compound  symmetry  system  method  ionization energy [eV]
triclinic RbKGeSe₃  P1̄, No. 2  (001) surface, from the bulk band edges  ML-r2SCAN+rVV10  4.76
monoclinic Na₂LaPuO₆  P2₁/c, No. 14  (001) surface, from the bulk band edges  ML-HSE06  5.72
monoclinic PbV₃O₈  C2/m, No. 12  (101) surface, from the bulk band edges  ML-HSE06  7.29
orthorhombic K₂NaInP₂  Ibam, No. 72  (010) surface, from the bulk band edges  ML-r2SCAN+rVV10  2.30